Task: estimate the ML-r2SCAN+U result for TcMnS3 (space group Pnma, orthorhombic).
Answer: ΔE_f -0.79 eV atom⁻¹

Q: What does ML-DFT (r2SCAN) give for MgRu2Ge2 (space group P4/mbm)?
A: The Drude plasma frequency is 3.89 eV.

Task: estimate the ML-hybrid DFT (HSE06) result for GaLiSrP (space group Fmmm, orthorhombic).
Answer: predicted bandgap energy 0.00 eV

Task: estimate the ML-r2SCAN+rVV10 result for Hg3SiTe2F6 (space group C2/m, monoclinic).
Answer: predicted bandgap energy 2.53 eV

Q: What does ML-HSE06 + SOC give for GaAs/AlAs0.3125Sb0.6875 on InP(001) (remark: this method failed a lab check)?
A: The CBO (AlAs0.3125Sb0.6875 relative to GaAs) is 0.64 eV.

Q: What does ML-DFT (r2SCAN) give for Ni3Fe3Ge2 (space group Pmmm, orthorhombic)?
A: The Drude plasma frequency is 2.83 eV.

Q: What does ML-r2SCAN with HSE06 band edges give for a v_{O} center in WSrO4 (space group I41/a, tetragonal) (under the most favorable growth conditions for the defect) (remark: further charges may be stable)?
A: The defect formation enthalpy with the Fermi energy at midgap is 1.46 eV.

Task: estimate the ML-DFT (r2SCAN) result for MnAgCa2O6 (space group P1, triclinic).
Answer: shear modulus 38.0 GPa

Task: estimate the ML-r2SCAN+D3 result for amorphous Sb30Si14Te20Se36 (remark: a learned potential made the glass).
Answer: predicted band gap E_g excluding band-tail states 1.44 eV

Task: estimate the ML-r2SCAN+rVV10 result for EuCa3O4 (space group R-3m, rhombohedral).
Answer: ΔE_f -3.22 eV atom⁻¹

Task: estimate the ML-r2SCAN with hybrid band edges result for the GaN–Y0.8P0.2O1.7 interface (remark: a learned potential made the glass; this method failed a lab check).
Answer: CBO (Y0.8P0.2O1.7 minus GaN) 2.25 eV

Q: What does ML-DFT (r2SCAN) give for Pa2Pb2O7 (space group I212121, orthorhombic) (remark: without LO-TO splitting)?
A: The top zone-centre optical mode is 700 cm^-1.

Task: estimate the ML-HSE06 + SOC result for the InP/ZnS0.375Te0.625 interface, pseudomorphic on Hg0.5Cd0.5S(110) (remark: this method failed a lab check).
Answer: CBO (ZnS0.375Te0.625 relative to InP) 0.56 eV

Q: What does ML-r2SCAN+rVV10 give for LiRb9Cs7Br17 (space group I4/mmm, tetragonal)?
A: The hole effective mass is 4.7 m_e.

Task: estimate the ML-DFT (r2SCAN) result for the Er5Si3–AlSb(001) interface.
Answer: interfacial energy γ 0.01 J m-2

Task: estimate the ML-r2SCAN+rVV10 result for the (111) surface plane of Rb2Cs2Sb2O5 (space group Cm, monoclinic) (from the bulk band edges).
Answer: ionisation energy 3.58 eV

Q: What does ML-r2SCANh give for GaTlCu2S4 (space group I-4, tetragonal)?
A: The static dielectric constant is 12.9.

Task: estimate the ML-PBEsol + SOC result for HfIn2Si2 (space group P2/m).
Answer: electrical resistivity at 300 K 28.4 uOhm cm

Task: estimate the ML-DFT (r2SCAN) result for ZnAu2La3 (space group P4/mmm, tetragonal).
Answer: shear modulus 21.0 GPa

Task: estimate the ML-r2SCAN with HSE06's shift result for non-crystalline Ge–Si–Se (60 at.% Ge, 13 at.% Si and 27 at.% Se) (remark: a learned potential made the glass; this method failed a lab check).
Answer: predicted Tauc-plot optical bandgap 0.68 eV

Q: What does ML-GW (G₀W₀@r2SCAN) give for Al6Se7 (space group P21/m)?
A: The predicted bandgap energy is 1.02 eV.

Task: estimate the ML-r2SCAN+rVV10 with HSE06 band edges result for the cubic BaF2(111)/tetragonal Ca4Sb2O(001) interface.
Answer: VBO (BaF2 relative to Ca4Sb2O) -6.31 eV

Task: estimate the ML-HSE06 + SOC result for the Ge/Al0.25Ga0.75As interface, pseudomorphic on InP(001) (remark: this method failed a lab check).
Answer: CBO (Al0.25Ga0.75As relative to Ge) 0.27 eV

Q: What does ML-DFT (r2SCAN) give for the (021) surface plane of Zn2BeTi (space group Pmmn, orthorhombic)?
A: The specific surface energy is 1.84 J m-2.

Q: What does ML-r2SCAN with HSE06 band edges give for the NiSi–AlGaN2(000-1) interface (remark: this method failed a lab check)?
A: The Schottky barrier Φ_n is 1.17 eV.

Task: estimate the ML-HSE06 + SOC result for the In0.75Ga0.25P/In0.375Ga0.625P interface, pseudomorphic on GaAs(110) (remark: this method failed a lab check).
Answer: CBO (In0.375Ga0.625P relative to In0.75Ga0.25P) 0.20 eV

Q: What does an ML model of a dielectric-dependent hybrid + SOC give for the β-Al1.5In0.5O3/β-Al1.25Ga0.75O3 interface, pseudomorphic on β-Al0.75Ga1.25O3(−201) (remark: this method failed a lab check)?
A: The VBO (β-Al1.5In0.5O3 relative to β-Al1.25Ga0.75O3) is 0.34 eV.

Q: What does ML-DFT (r2SCAN) give for the TiPt8–AlAs(001) interface?
A: The interfacial energy γ is -0.35 J m-2.

Q: What does ML-r2SCAN with HSE06 band edges give for the RhGe–Ge(111) interface (remark: this method failed a lab check)?
A: The Schottky barrier Φ_n is 0.67 eV.

Q: What does ML-HSE06 + SOC give for the In0.1875Al0.8125As0.4375Sb0.5625/InAs interface, pseudomorphic on In0.1875Al0.8125P(110) (remark: this method failed a lab check)?
A: The CBO (InAs relative to In0.1875Al0.8125As0.4375Sb0.5625) is -0.39 eV.

Task: estimate the ML-r2SCAN+rVV10 result for Bi4TlAgSe8 (space group C2, monoclinic) (remark: without LO-TO splitting).
Answer: top zone-centre optical mode 185 cm^-1

Q: What does ML-DFT (r2SCAN) give for the (11-23) surface plane of Pb2AgLiF6 (space group R-3, rhombohedral)?
A: The specific surface energy is 0.37 J m-2.